Hf0.64Al0.33P0.03 glass by ML-DFT-r2SCAN (remark: a learned potential made the glass) -> formation energy per atom -0.2 eV per atom
amorphous Si0.59Hf0.22Al0.13Sr0.06O1.875 by ML-r2SCAN+rVV10 (remark: a learned potential made the glass) -> formation energy per atom -3.2 eV per atom
amorphous Si0.91P0.09O2.04 by ML-r2SCAN+rVV10 (remark: a learned potential made the glass) -> formation energy per atom -2.9 eV per atom
amorphous Si-H (29 at.% H, balance Si, density 1.683 g/cm³) by ML-r2SCAN+rVV10 (remark: a learned potential made the glass) -> formation energy per atom 0.2 eV per atom
amorphous Ga52Zn39W9 oxide by ML-r2SCAN+rVV10 (remark: a learned potential made the glass) -> formation energy per atom -1.9 eV per atom
Mo0.56Ta0.44 glass by ML-DFT-r2SCAN (remark: a learned potential made the glass) -> formation energy per atom 0.2 eV per atom
amorphous yttrium aluminum oxynitride (Al/(Y+Al) = 0.15, N/(N+O) = 0.1) by ML-r2SCAN+rVV10 (remark: a learned potential made the glass) -> formation energy per atom -3.5 eV per atom
amorphous Ge0.04Sb0.34Te0.62 by ML-r2SCAN+rVV10 (remark: a learned potential made the glass) -> formation energy per atom 0.0 eV per atom
amorphous C-B-H-N (21 at.% B, 17 at.% H and 10 at.% N, balance C, density 2.899 g/cm³) by ML-r2SCAN+rVV10 (remark: a learned potential made the glass) -> formation energy per atom 0.3 eV per atom
amorphous Ta53Ti33Ge14 oxide by ML-r2SCAN+rVV10 (remark: a learned potential made the glass) -> formation energy per atom -2.9 eV per atom
amorphous aluminum yttrium silicon oxynitride (Y/(Al+Y+Si) = 0.38, Si/(Al+Y+Si) = 0.17, N/(N+O) = 0.8) by ML-r2SCAN+rVV10 (remark: a learned potential made the glass) -> formation energy per atom -1.9 eV per atom
amorphous La50Sn35Ga15 oxide by ML-r2SCAN+rVV10 (remark: a learned potential made the glass) -> formation energy per atom -2.8 eV per atom
amorphous Ga0.06Ge0.11Sb0.12Te0.71 by ML-r2SCAN+rVV10 (remark: a learned potential made the glass) -> formation energy per atom 0.0 eV per atom
amorphous Ge0.42Si0.26Te0.32 by ML-r2SCAN+rVV10 (remark: a learned potential made the glass) -> formation energy per atom 0.1 eV per atom
amorphous Ge0.39P0.61 by ML-r2SCAN+rVV10 (remark: a learned potential made the glass) -> formation energy per atom 0.0 eV per atom
Zr0.74Ni0.26 glass by ML-DFT-r2SCAN (remark: a learned potential made the glass) -> formation energy per atom -0.1 eV per atom